Estimates for ideal, clean interfaces

| Crystal | Method | Remark | Work of separation [J/m²] |
|---|---|---|---|
| hexagonal HfB₂(0001)/orthorhombic W₂C(010) junction | ML-predicted r²SCAN+rVV10 | - | 5.62 |
| Sr(111) on a Ni₂Si(101) substrate | ML-predicted r²SCAN+rVV10 | this method has passed no lab check, and failed one on pairs that react | 2.29 |